Properties predicted by machine learning for possibly hypothetical materials (not simulated directly):

Formula & Theory & Unrelaxed W$_{sep}$ [J/m^2] \\
\hline
ML GeSe contacted by Cu(100) & ML-r²SCAN+rVV10 & 1.34 \\